Properties predicted by machine learning for real and hypothetical materials

V2Fe2Mo5 (P-1)
functional: ML-r²SCAN
hydrostatic bulk modulus: 221 GPa

Sr2MgOsO6 (P-1)
functional: ML-r2SCAN+U
hydrostatic bulk modulus: 145 GPa